Neural-network predictions for known or invented materials.

Calculations on the BiZnReO6(310) surface (space group P21212) (from the bulk band edges) with ML-r2SCAN+U yield an ionization potential (IP) of 7.29 eV. With ML-r2SCAN, we obtain for the (116) surface of Si2CO2 (space group I41/amd) (from the bulk band edges) an ionization potential (IP) of 6.77 eV. With ML-HSE06, we obtain for the (150) surface of Ba2BAlSe5 (space group Cmc21) (from the bulk band edges) an ionization potential (IP) of 5.49 eV. With ML-r2SCAN, we obtain for the (11-2) surface of Sc4Ta2O11 (space group P-1) (from the bulk band edges) an ionization potential (IP) of 7.23 eV. With ML-HSE06, we obtain for the AgMgGe22O46(2-21) surface (space group P-1) (from the bulk band edges) an ionization potential (IP) of 8.74 eV. With ML-r2SCAN, we obtain for the (210) surface of Sr6HfO8 (space group Fm-3m) (from the bulk band edges) an ionization potential (IP) of 4.31 eV. With ML-r2SCAN, we obtain for the ZrGe2O6(110) surface (space group C2/c) (from the bulk band edges) an ionization potential (IP) of 7.89 eV. With ML-r2SCAN, we obtain for the La3CaAlS7(10-10) surface (space group P63) (from the bulk band edges) an ionization potential (IP) of 5.33 eV. With ML-r2SCAN, we obtain for the AgScTe2(0001) surface (space group P-3m1) (from the bulk band edges) an ionization potential (IP) of 4.07 eV. Calculations on the ZnOsO3(10-1) surface (space group P21/m) (from the bulk band edges) with ML-r2SCAN yield an ionization potential (IP) of 5.33 eV. Calculations on the (211) surface of Cs3MnH5 (space group I4/mcm) (from the bulk band edges) with ML-HSE06 yield an ionization potential (IP) of 3.77 eV. Calculations on the (10-1) surface of PbAl2Ge2O8 (space group P21/c) (from the bulk band edges) with ML-r2SCAN yield an ionization potential (IP) of 7.78 eV. With ML-r2SCAN, we obtain for the selenium dioxide(010) surface (space group Ima2) (from the bulk band edges) an ionization potential (IP) of 8.27 eV. Calculations on the (010) surface of NaCo3CuGe3S7 (space group P-1) (from the bulk band edges) with ML-r2SCAN yield an ionization potential (IP) of 4.98 eV. With ML-HSE06, we obtain for the (100) surface of Rb4Tl2O6Sn2·3H2O (space group C2/c) (from the bulk band edges) an ionization potential (IP) of 4.84 eV. With ML-HSE06, we obtain for the Sr2CaSbN(001) surface (space group P4/mmm) (from the bulk band edges) an ionization potential (IP) of 2.11 eV. Calculations on the As8W13S35(100) surface (space group I213) (from the bulk band edges) with ML-r2SCAN+rVV10 yield an ionization potential (IP) of 5.37 eV. Calculations on the PbMn3(As2O7)2(100) surface (space group P21/c) (from the bulk band edges) with ML-HSE06 yield an ionization potential (IP) of 6.83 eV. Calculations on the (010) surface of BiFeO3 (space group Pnma) (from the bulk band edges) with ML-HSE06 yield an ionization potential (IP) of 5.64 eV. With ML-r2SCAN, we obtain for the GaB3O6(001) surface (space group P-1) (from the bulk band edges) an ionization potential (IP) of 7.87 eV. Calculations on the SrS3O5(001) surface (space group Cmcm) (from the bulk band edges) with ML-HSE06 yield an ionization potential (IP) of 6.86 eV. Calculations on the LaBiMgSiO6(001) surface (space group P21) (from the bulk band edges) with ML-r2SCAN yield an ionization potential (IP) of 5.21 eV. With ML-r2SCAN, we obtain for the yttrium phosphate(101) surface (space group P21/c) (from the bulk band edges) an ionization potential (IP) of 7.88 eV. Calculations on the (12-32) surface of CoTiTa2O8 (space group R-3m) (from the bulk band edges) with ML-r2SCAN+U yield an ionization potential (IP) of 7.30 eV.